Rough figures, taken from calculations and perturbed at random

α-quartz GeO2 (space group P3121), vacancy of Ge next to interstitial H by approximate HSE06 hybrid DFT (remark: v_Ge–H_i can rearrange into a lower defect; v_Ge can rearrange into a lower defect) => binding energy Eb (V_Ge^- + H_i^+ -> (V_Ge–H_i)^0, energy released on pairing) 2.68 eV
HfO2 (space group Pca21), Y on Hf's site by approximate HSE06 hybrid DFT => trap level Et − Ev (0/-) 0.41 eV
4H-silicon carbide (space group P63mc), pair made of substitutional S on the C site and substitutional S on the C site by approximate HSE06 hybrid DFT => trap depth Ec − Et (3+/2+) 1.41 eV
bixbyite indium(III) oxide, pair made of substitutional Ti on the In site and substitutional Si on the In site by approximate HSE06 hybrid DFT => binding energy Eb (Si_In^+ + Ti_In^+ + h⁺ -> (Si_In–Ti_In)^3+, energy released on pairing) -0.01 eV
ordered Hf0.5Zr0.5O2 (space group Pc), pair made of substitutional Y on the Hf site and substitutional N on the O site, an ordered alloy by approximate HSE06 hybrid DFT => binding energy Eb (N_O^3+ + Y_Hf^- -> (N_O–Y_Hf)^2+, energy released on pairing) 0.76 eV
zinc-blende GaAs (space group F-43m), In on Ga's site next to O on As's site by approximate HSE06 hybrid DFT (remark: the host may rearrange around O_As(-1)) => binding energy Eb (In_Ga^0 + O_As^- -> (In_Ga–O_As)^-, energy released on pairing) 0.55 eV